Values estimated by a neural network (not calculations):

crystal & symmetry & system & method & valence band maximum below the vacuum level [eV] \\
\hline
Cs$_{2}$Zr(AsO$_{4}$)$_{2}$(001) & Cm & from the bulk band edges & ML-r²SCAN & 5.8 \\
Li3SnAs7 & P21/m & (001) surface, from the bulk band edges & ML-r²SCAN & 4.2 \\